Machine-learning estimates, not calculations

surrogate HSE06 gives a single Br atom replacing O in the first coordination shell of the Sn_Ge substitutional defect in rutile GeO2 a binding energy of the neutral pair of -0.21 eV. surrogate r2SCAN predicts that interstitial Br diffusion in Sc2O3 (Ia-3) (bixbyite, charge -1) has an energy barrier for diffusion (excluding formation) of 1.66 eV.